| Crystal | Space group | Functional | Surface formation energy [J/m2] |
|---|---|---|---|
| (101) orthorhombic AgPWO₆ surface | Ima2 | ML-r2SCAN+rVV10 | 0.80 |